Estimates, from a fitted model

# ML-estimated maximum zone-centre phonon frequency [cm⁻¹]; ML-estimated bulk modulus B [gigapascals]; ML-estimated atomic volume [Å³ per atom]
ZrNaH4N3 = 2986, 36.0, 10.68
ErTb15O24 = 605, 147, 15.29
Sm2SiIN3 = 972, 84, 18.44
Mo0.83Ge1.17S4 (P63/mmc, no. 194) = 476, 34.9, 20.5
TbVSe4 = 321, 53, 24.3
Cs3Hf3P2Cl21 = 450, 12.8, 29.7
RbInN4H8 = 3342, 24.7, 11.20
Ti3La2Cs2O10 = 865, 88, 14.43
AsLa2O7Sc = 843, 128, 13.69
FeGe0.3Sn0.7 = 284, 95, 16.48
Sr2.82Ba0.18P2O8 = 1096, 89, 13.20
AsFeMn2O6 = 800, 137, 11.27
LaSmP3 = 366, 79, 22.7
BiTaCa2O6 = 789, 121, 13.70
Mo3Ag6Te4O20 = 886, 45.0, 14.52
Ru4C3 = 729, 304, 10.48
W2LuLiO8 = 931, 121, 11.79
PHTe4 = 1165, 14.7, 29.2
RbHoS0.08O1.92 = 515, 86, 17.32
Fe2Al0.3Si0.7S3 = 539, 79, 16.78
Sr3Si4Co2O14 = 1055, 102, 12.99
ErNiSi0.1P0.9 = 342, 127, 16.35
K2RuO3 = 693, 50, 16.46
VPIr = 445, 230, 13.43
CaIr0.2Pt0.8O3 = 669, 159, 11.46
KCuN2 = 1551, 26.6, 18.21
As2Ni2O8Sr = 926, 67, 12.33
PdGaLa2 = 159, 58, 26.4
ZnPbSb2O7 = 779, 131, 12.62
CeCrGe (I41md) = 267, 70, 21.0
BiGaBr6 = 262, 12.5, 33.5
Mn3Ce2Sb6Te4S12 = 319, 37.6, 24.5